Estimated by a model fitted to DFT

According to surrogate r²SCAN+rVV10, Fd-3m LuIr2(110) on Cmc21 Si2N2O(100) (remark: this method failed a lab check: work of separation) has a work of interfacial separation of 3.29 J/m^2.

According to surrogate r²SCAN+rVV10, KTbS2 (0001) (R-3m) covered by Pt2Si3 (0001) (P63/mmc) (remark: this method failed a lab check: work of separation) has a work of interfacial separation of 0.5 J/m^2.

At the surrogate r²SCAN+rVV10 level, RbDyO2 (10-14) (R-3m) covered by KAuO2 (011) (Pmmm) shows a work of interfacial separation of 0.79 J/m^2.

According to surrogate r²SCAN+rVV10, Er (10-10) (P63/mmc) covered by YZn (111) (Pm-3m) has a work of interfacial separation of 2.45 J/m^2.

According to surrogate r²SCAN+rVV10, Ni3C (01-12) (R-3c) covered by Pt2Ge (10-10) (P-62m) has a work of interfacial separation of 3.84 J/m^2.

At the surrogate r²SCAN+rVV10 level, CaPtO3 (010) (Cmcm) covered by Rh (111) (Fm-3m) (remark: this method failed a lab check: work of separation) shows a work of interfacial separation of 1.43 J/m^2.

According to surrogate r²SCAN+rVV10, R-3m Ti5Al2C3(0001) on P6422 TaSi2(0001) has a work of interfacial separation of 4.65 J/m^2.

At the surrogate r²SCAN+rVV10 level, I4/mmm TiAl3(101) on Pnma CuSbS2(100) (remark: this method failed a lab check: work of separation) shows a work of interfacial separation of 2 J/m^2.

According to surrogate r²SCAN+rVV10, PrHg (111) (Pm-3m) covered by WC (10-10) (P-6m2) has a work of interfacial separation of 2.97 J/m^2.

According to surrogate r²SCAN+rVV10, NiB (010) (Cmcm) covered by SrMg (100) (Pm-3m) has a work of interfacial separation of 2.4 J/m^2.

At the surrogate r²SCAN+rVV10 level, Cu2SiS3 (010) (Cc) covered by FeAl6 (100) (Cmcm) (remark: this method failed a lab check: work of separation) shows a work of interfacial separation of 1.17 J/m^2.

At the surrogate r²SCAN+rVV10 level, Li (100) (Im-3m) covered by Ti2N (111) (P42/mnm) shows a work of interfacial separation of 1.8 J/m^2.

According to surrogate r²SCAN+rVV10, TaAs (001) (I41md) covered by Nb5Si3 (110) (I4/mcm) has a work of interfacial separation of 5.25 J/m^2.

At the surrogate r²SCAN+rVV10 level, Cu2GeTe3 (010) (Imm2) covered by CoGa3 (001) (P42/mnm) shows a work of interfacial separation of 1.26 J/m^2.

According to surrogate r²SCAN+rVV10, NaInSe2 (10-14) (R-3m) covered by ZnAs2 (100) (P21/c) has a work of interfacial separation of 0.4 J/m^2.

At the surrogate r²SCAN+rVV10 level, Ti2AlN (0001) (P63/mmc) covered by HfSi (001) (Pnma) shows a work of interfacial separation of 3.91 J/m^2.

At the surrogate r²SCAN+rVV10 level, CoGa (110) (Pm-3m) covered by TbZn (100) (Pm-3m) shows a work of interfacial separation of 3.06 J/m^2.

According to surrogate r²SCAN+rVV10, the Al3Sc (111)/NaF (001) interface (remark: this method failed a lab check: a work of adhesion's change between two substrates) has a work of separation (WoS) of 0.39 J/m^2.

At the surrogate r²SCAN+rVV10 level, HfSi2 (010) (Cmcm) covered by YbHg (100) (Pm-3m) shows a work of interfacial separation of 3.02 J/m^2.

According to surrogate r²SCAN+rVV10, MgSb2O6 (100) (P42/mnm) covered by SrNb4O6 (001) (P4/mmm) (remark: this method failed a lab check: work of separation) has a work of interfacial separation of 2.1 J/m^2.

At the surrogate r²SCAN+rVV10 level, CaHCl (001) (P4/nmm) covered by Si3N4 (10-10) (P31c) shows a work of interfacial separation of 0.52 J/m^2.

According to surrogate r²SCAN+rVV10, the Pt (001)/Sr2TiO4 (001) interface (remark: this method failed a lab check: a work of adhesion's change between two substrates) has a work of separation (WoS) of 1.41 J/m^2.

According to surrogate r²SCAN+rVV10, MoSe2 (0001) (P63/mmc) covered by Al (100) (Fm-3m) (remark: this method failed a lab check: work of separation) has a work of interfacial separation of 0.42 J/m^2.

At the surrogate r²SCAN+rVV10 level, Pt (100) (Fm-3m) covered by LiPd (10-10) (P-6m2) shows a work of interfacial separation of 3.89 J/m^2.

At the surrogate r²SCAN+rVV10 level, Cu3TaSe4 (100) (P-43m) covered by NdOCl (001) (P4/nmm) shows a work of interfacial separation of 0.53 J/m^2.

At the surrogate r²SCAN+rVV10 level, Fd-3m ZnGa2O4(111) on P-62m NaO(0001) shows a work of interfacial separation of 1.79 J/m^2.

At the surrogate r²SCAN+rVV10 level, PrScO3 (001) (Pnma) covered by Nb (110) (Im-3m) (remark: this method failed a lab check: work of separation) shows a work of interfacial separation of 2.21 J/m^2.

At the surrogate r²SCAN+rVV10 level, SnO (001) (P4/nmm) covered by ZrPtGe (001) (Pnma) (remark: this method failed a lab check: work of separation) shows a work of interfacial separation of 1.23 J/m^2.

At the surrogate r²SCAN+rVV10 level, La(111) on SiO2(110) (rutile structure) (remark: this method failed a lab check: a work of adhesion's change between two substrates) shows a work of separation (WoS) of 1.65 J/m^2.

At the surrogate r²SCAN+rVV10 level, As2Te3 (001) (C2/m) covered by RbYS2 (10-11) (R-3m) shows a work of interfacial separation of 0.39 J/m^2.

According to surrogate r²SCAN+rVV10, ZnIn2Te4 (001) (I-4) covered by RuAs2 (101) (Pnnm) has a work of interfacial separation of 1.28 J/m^2.

According to surrogate r²SCAN+rVV10, YbPd (110) (Pm-3m) covered by TiB2 (10-11) (P6/mmm) has a work of interfacial separation of 2.62 J/m^2.